Estimates for ideal, clean interfaces

| Crystal | Functional | Remark | Work of interfacial separation [J/m2] |
|---|---|---|---|
| P63/mmc Nb4AlC3(0001) on I4/mmm NbGa3(001) | ML-predicted r2SCAN+rVV10 | - | 4.34 |
| tetragonal NiF₂(110) with a cubic Co₂MnSi(110) overlayer | ML-predicted r2SCAN+rVV10 | this method failed a lab check: work of separation | 0.8 |
| P63/mmc PdTe(0001) on Im-3m Fe(100) | ML-predicted r2SCAN+rVV10 | - | 2.71 |
| Pmmn Cu3Sn(001) on Fd-3m SrPd2(100) | ML-predicted r2SCAN+rVV10 | - | 2.4 |
| tetragonal Nb₄O₅(201) with a cubic LaPb₃(111) overlayer | ML-predicted r2SCAN+rVV10 | - | 1.5 |
| monoclinic ZrS₃(001) with a monoclinic Ta₂Te₃(201̄) overlayer | ML-predicted r2SCAN+rVV10 | this method failed a lab check: work of separation | 0.24 |
| P63/mmc AuSn(10-10) on Pca21 Bi2MoO6(110) | ML-predicted r2SCAN+rVV10 | this method failed a lab check: work of separation | 0.66 |
| L12 ScRh₃(110) with a monoclinic MoO₂(101̄) overlayer | ML-predicted r2SCAN+rVV10 | - | 2.32 |